1. Rb3ZrF7 [Cm], (10-2)-oriented surface, from the bulk band edges: ML-DFT-r2SCAN IP 7.4 eV